Surrogate-model predictions

crystal & theory & remark & work of separation [J/m²] \\
\hline
Ti3AlC2(0001)/SrTiN2(001) interface & ML-predicted r2SCAN+rVV10 & this method failed a lab check: work of separation & 1.23 \\
FeRh(110)/Zr5Al3C(10-11) interface & ML-predicted r2SCAN+rVV10 & - & 3.54 \\
YCu5(10-10)/AuZn(100) interface & ML-predicted r2SCAN+rVV10 & - & 3.04 \\
AuZn(110)/Ni3P(110) interface & ML-predicted r2SCAN+rVV10 & - & 2.39 \\
YN(100)/PbTe(100) interface & ML-predicted r2SCAN+rVV10 & - & 0.6 \\
YSb(100)/TiAl(001) interface & ML-predicted r2SCAN+rVV10 & - & 2.45 \\
TiSe(10-10)/V3Ge(110) interface & ML-predicted r2SCAN+rVV10 & - & 3.23 \\
Cu3VSe4(100)/GaAs(100) interface & ML-predicted r2SCAN+rVV10 & - & 1.02 \\
Ni2Si(100)/AlP(111)A interface & ML-predicted r2SCAN+rVV10 & this method failed a lab check: work of separation & 2.81 \\
PdHg(110)/SrCuAs(0001) interface & ML-predicted r2SCAN+rVV10 & this method failed a lab check: work of separation & 1.08 \\
ScTe(10-10)/AlNbO4(001) interface & ML-predicted r2SCAN+rVV10 & this method failed a lab check: work of separation & 0.22 \\
Fd-3m YPt2(111) on P63/mmc Zr(10-10) & ML-predicted r2SCAN+rVV10 & - & 4.38 \\
C2/m NiPS3(001) on Pnna BiTaO4(010) & ML-predicted r2SCAN+rVV10 & - & 0.3 \\
TbAs(100)/PdP2O6(010) interface & ML-predicted r2SCAN+rVV10 & this method failed a lab check: work of separation & 1.01 \\
R-3m RbLaSe2(10-14) on Pm-3m KHgF3(110) & ML-predicted r2SCAN+rVV10 & - & 1.07 \\
Ti(10-11)/BAs(111)A interface & ML-predicted r2SCAN+rVV10 & this method failed a lab check: work of separation & 4.05 \\
P21/m Ir4Si5(001) on P-3m1 CaZn2P2(0001) & ML-predicted r2SCAN+rVV10 & this method failed a lab check: work of separation & 1.67 \\
LaGa2(10-12)/Ni3Si(111) interface & ML-predicted r2SCAN+rVV10 & - & 2.58 \\
HfMo2(111)/HoS(100) interface & ML-predicted r2SCAN+rVV10 & - & 2.5 \\
R-3m Ba3V2O8(01-12) on Pnma SrCO3(001) & ML-predicted r2SCAN+rVV10 & - & 0.85 \\
C2/m Nb2Se(001) on I4/mcm Nb5Si3(110) & ML-predicted r2SCAN+rVV10 & - & 2.69 \\
Fm-3m Al(100) on Cmcm ZrSi(111) & ML-predicted r2SCAN+rVV10 & - & 2.16 \\
Cu2CdSnS4(001)/PrOI(001) interface & ML-predicted r2SCAN+rVV10 & - & 0.3 \\
In(101)/MgWO4(010) interface & ML-predicted r2SCAN+rVV10 & this method failed a lab check: a work of adhesion's change between two substrates & 0.38 \\